Estimates for ideal, clean interfaces

HfSi(210) (FeB type) covered by Pt(001) by ML-predicted r2SCAN+rVV10 (remark: this method has passed no lab check, and failed one on pairs that react) => ideal work of separation (W_sep) 4.86 J m⁻²
orthorhombic YGe(111) on hexagonal MoSe₂(0001) by ML-predicted r2SCAN+rVV10 (remark: this method failed a lab check: work of separation) => separation work 0.57 J m⁻²
hexagonal CrSb(10-10) on tetragonal MnIr(110) by ML-predicted r2SCAN+rVV10 => separation work 2.9 J m⁻²
tetragonal TiAlN₂(001) [rock salt (100)] on MAX-phase Zr₂InN(0001) by ML-predicted r2SCAN+rVV10 => separation work 3.18 J m⁻²
GaPO₄(01−12) (berlinite type) covered by Re(0001) by ML-predicted r2SCAN+rVV10 (remark: this method failed a lab check: a work of adhesion's change between two substrates) => ideal work of separation (W_sep) 1.54 J m⁻²
rhombohedral BaTiF₆(10-10) on cubic PbTe(100) by ML-predicted r2SCAN+rVV10 => separation work 0.19 J m⁻²
Fd-3m SrPd2(111) on Im-3m Ta(100) by ML-predicted r2SCAN+rVV10 => separation work 2.82 J m⁻²
Pu2C3-type Y₂C₃(100) on cubic TmAu(100) by ML-predicted r2SCAN+rVV10 => separation work 2.74 J m⁻²
hexagonal WB₂(0001) on tetragonal Hf₂Ge(112) by ML-predicted r2SCAN+rVV10 => separation work 4.56 J m⁻²
tetragonal Nb₂₁S₈(100) on cubic V₃Ge(100) by ML-predicted r2SCAN+rVV10 => separation work 3.75 J m⁻²
orthorhombic Zr₃AlN(001) on trigonal MgBe₂N₂(0001) by ML-predicted r2SCAN+rVV10 (remark: this method failed a lab check: work of separation) => separation work 1.12 J m⁻²
InTaO₄(−111) (wolframite type) covered by Ba(110) by ML-predicted r2SCAN+rVV10 (remark: this method failed a lab check: a work of adhesion's change between two substrates) => ideal work of separation (W_sep) 2.38 J m⁻²